Properties predicted by machine learning for real and hypothetical materials (not simulated directly)

ordered Cs1.5Rb0.5WI3BrO2 in #14 by ML-HSE06 => n 1.9
Sr2Y2GePtO6 in #164 by ML-HSE06 => n 2.2
CuSr2AsO6 in #225 by ML-r²SCAN => n 3.1
Mg7ScCrCd7F34 in #143 by ML-r2SCAN+U and HSE06 => n 1.51
ZrGe2O6 in #162 by ML-HSE06 => n 2.0
ordered Al0.5Ga0.5BiSe1.5S1.5 in #2 by ML-r2SCAN and r2SCAN+rVV10 => n 2.9
ordered Ba0.5Ca0.5Cd2P2 in #4 by ML-HSE06 => n 3.1
InSbS4 in Fm-3m by ML-HSE06 => n 2.6
LiAsO3 in #52 by ML-HSE06 => n 1.8
Sr2AsOsO6 in #12 by ML-r2SCAN+U and HSE06 => n 2.3
WTeO6 in #38 by ML-r²SCAN => n 2.1
Bi2OSe2 in Cmc21 by ML-r²SCAN => n 3.5
LiZn4As3 in #166 by ML-r²SCAN => n 3.7
MnFe2S4 in Pmn21 by ML-HSE06 => n 2.7
Ba2CaFeV2F14 in #15 by ML-HSE06 => n 1.54
Nd6InAgW5O26 in #166 by ML-HSE06 => n 2.1
Ac2YScS6 in #14 by ML-r²SCAN => n 2.5
CsCeSe2 in #166 by ML-HSE06 => n 2.1
LaZnAl3As4O in #156 by ML-r²SCAN => n 3.0
Ga2ZrO5 in #62 by ML-HSE06 => n 2.0
BaCaCdF6 in Imma by ML-r²SCAN => n 1.50
Li6TaV2O10 in #18 by ML-HSE06 => n 1.9
ordered Cd0.5Zn0.5Se in #122 by ML-HSE06 => n 2.5
Ba2GaSbO6 in #225 by ML-HSE06 => n 2.0
AgAs3O8 in #147 by ML-HSEsol, of the electrons alone, at long wavelengths => n 1.8
Sn3Ir2S3 in #148 by ML-r2SCAN and r2SCAN+rVV10 => n 3.6
Bi2AlO5 in #2 by ML-PBEsol+U => n 2.6
Sr2CaO3 in #71 by ML-HSE06 => n 1.8
Ca2(PO4)Cl in #33 by ML-HSE06 => n 1.66
Ba3Fe2O6 in P21/c by ML-HSE06 => n 2.0
Mg3ZnCd2Se6 in #160 by ML-HSE06 => n 2.3
CaMnCr4Te4Se4 in #216 by ML-HSE06 => n 3.0